crystal; symmetry; functional; remark; result
orthorhombic Er₃B₅O₁₂; Pmna; ML-r2SCAN; -; r2SCAN high-frequency relative permittivity 3.43
a-SiO₂–La interface; -; ML-r2SCAN; "a learned potential made the glass; this method failed a lab check"; effective work function 3.18 eV